Estimates from a network trained on simulations for known or invented materials

Task: estimate the ML-DFT (r2SCAN) result for tetragonal Ba2Au3Al4Ge in P-4m2, no. 115.
Answer: plasma frequency 4.1 eV

Task: estimate the ML-DFT (r2SCAN) result for the (010) surface of KC9 in C2/m.
Answer: specific surface energy 0.2 J/m^2

Task: estimate the ML-r2SCAN+rVV10 result for a rhombohedral Ca5SnTi4O15(01-12) slab in R-3m, no. 166.
Answer: E_vac − E_VBM 6.0 eV

Q: What does ML-r2SCAN+rVV10 give for tetragonal diniobium pentoxide in P4/n, no. 85?
A: The electron effective mass m* is 1.0 m_e.

Task: estimate the ML-r2SCAN with HSE06 band edges result for a Si dopant on a Ga site in tetragonal AgHg2GaS4 in I-42m, no. 121 (remark: further charges may be stable).
Answer: (0/+) defect level above the top of the valence band 1.2 eV

Task: estimate the ML-r2SCAN+rVV10 result for a-Ge–Si–Te–S (37 at.% Ge, 39 at.% Si, 16 at.% Te and 8 at.% S) (remark: a learned potential made the glass).
Answer: modulus of elasticity 64 GPa

Q: What does ML-DFT (r2SCAN) give for the Ir(Mo) alloy at 650 K?
A: The free energy of solute segregation to grain boundaries is -0.2 eV.

Q: What does ML-DFT (r2SCAN) give for the Ca_Mo + Mo_Ca antisite pair in tetragonal calcium molybdenum oxide in P4, no. 75 (charge: 0)?
A: The formation energy of a close antisite pair is 5.3 eV.

Q: What does ML-r2SCAN+rVV10 give for a monoclinic AgSc(CO3)2(110) slab in C2/c, no. 15?
A: The E_vac − E_VBM is 6.8 eV.

Q: What does ML-r2SCAN+rVV10 give for monoclinic Y6ON5 in C2/m, no. 12?
A: The G-modulus is 127 GPa.

Q: What does ML-DFT (r2SCAN) give for tetragonal GaSb6RuPtRh7 in P4/mmm, no. 123?
A: The plasma frequency is 3.8 eV.

Q: What does ML-r2SCAN with HSE06 band edges give for an O dopant on a N site in orthorhombic zinc germanium dinitride in Pna2_1, no. 33 (remark: further charges may be stable)?
A: The (0/+) defect level above the top of the valence band is 3.2 eV.

Q: What does ML-r2SCAN+rVV10 give for Sb (0001) on WO2 (100) (remark: this method failed a lab check)?
A: The ideal work of separation is 0.6 J/m^2.

Task: estimate the ML-DFT (r2SCAN) result for a neutral Gd vacancy in Gd2TiO5 in P21/c (Gd-rich).
Answer: formation enthalpy 13.4 eV

Task: estimate the ML-DFT (r2SCAN) result for rhombohedral tricalcium diarsenide in R-3c, no. 167.
Answer: estimated VBM–CBM gap 1.6 eV

Task: estimate the ML-DFT (r2SCAN) result for MgNi(SO4)2 in P-3m1.
Answer: heat of formation -1.7 eV/atom

Q: What does ML-DFT (r2SCAN) give for orthorhombic SrZnCu2O4 in Amm2, no. 38?
A: The effective mass of a hole (m*h) is 1.5 m_e.

Q: What does ML-DFT (r2SCAN) give for triclinic ordered Hf0.5Zr0.5O2 in P-1, no. 2?
A: The average linear thermal expansion coefficient at 300 K is 6 10⁻⁶/K.

Q: What does ML-r2SCAN+rVV10 give for a neutral vacant Ag site in orthorhombic AgBi3O6 in Cmc2_1, no. 36 (Ag-rich)?
A: The formation enthalpy is 1.2 eV.

Q: What does ML-DFT (r2SCAN) give for the AlP (001)–TiNi3 interface?
A: The γ_int is 1.0 J/m^2.

Task: estimate the ML-r2SCAN+rVV10 result for orthorhombic BaLa9As8SeW in Pmmm, no. 47.
Answer: G-modulus 40 GPa

Q: What does ML-DFT (r2SCAN) give for LuCu deposited on a-SiO2 (remark: a learned potential made the glass; this method failed a lab check)?
A: The effective work function of the metal on the dielectric is 3.4 eV.

Task: estimate the ML-DFT (r2SCAN) result for orthorhombic Pb7Zr3S20 in Cmmm, no. 65.
Answer: heat of formation -0.8 eV/atom

Task: estimate the ML-HSE06 with spin–orbit coupling result for AlAs0.0625P0.9375/GaAs0.375P0.625 on GaAs(001) (remark: this method failed a lab check).
Answer: CBO (second layer relative to the first layer) 0.5 eV